Learned estimates of DFT results for materials that may not exist.

1. Cr(110)/monolayer HfSe2 contact: ML-r2SCAN+rVV10 ideal work of separation (unrelaxed) 1.88 J/m2
2. CaAg2RuF8 (space group P2/m, monoclinic): ML-DFT-r2SCAN bulk modulus 41.8 GPa
3. YCuS2 (space group P212121), interstitial Cu: ML-r2SCAN with HSE06 band edges (remark: further charges may be stable) charge-state transition level (+1/0) referenced to the VBM 2.30 eV
4. Ti39GePd14C23 (space group R-3m, rhombohedral): ML-DFT-PBEsol bulk resistivity at room temperature 75 μΩ-cm
5. Rb2SiTe2S (space group P-1, triclinic): ML-DFT-r2SCAN high-frequency dielectric constant 3.93
6. (130)-oriented CuSbSe surface (space group Cmmm, orthorhombic): ML-RPBE RPBE ΔE_ads(*H) 0.15 eV
7. PdCa2P2 (space group I4/mmm): ML-DFT-r2SCAN bulk resistivity at room temperature 48 μΩ-cm
8. VP on α-Ga2O3(0001): ML-r2SCAN with HSE06 band edges (remark: this method failed a lab check) Schottky barrier to the conduction band 0.81 eV
9. Pt2SeS3 (space group P21), (001) surface, from the bulk band edges: ML-DFT-r2SCAN VBM depth below vacuum 5.82 eV
10. Zr2Au12Ga7 (space group P-6, hexagonal), neutral gallium vacancy, Ga-rich: ML-DFT-r2SCAN formation enthalpy 0.42 eV
11. Na4Y6In5H5 (space group P4/nmm, tetragonal): ML-DFT-r2SCAN Drude plasma frequency 2.25 eV
12. CaAc3Hf8Cu2N10 (space group Cmcm, orthorhombic): ML-DFT-r2SCAN bulk modulus 170 GPa
13. SiC (space group P63mc), interstitial Cu: an ML model of the study of a defect (r2SCAN, against HSE06's band edges, with one trapped carrier's self-interaction removed) (remark: further charges may be stable) defect formation energy at mid-gap under the most favorable growth conditions 5.11 eV
14. amorphous ZrO2 with a TiTl metal gate, with 2 O/nm² at the interface: ML-DFT-r2SCAN (remark: a learned potential made the glass) work of separation W_sep without relaxation 2.75 J/m2
15. Cs3Sc3RhO8 (space group R-3m): ML-DFT-r2SCAN mh* 3.23 m0
16. Cd2P2O7·2H2O (space group P-1, triclinic): ML-DFT-r2SCAN effective mass of electrons 0.48 m0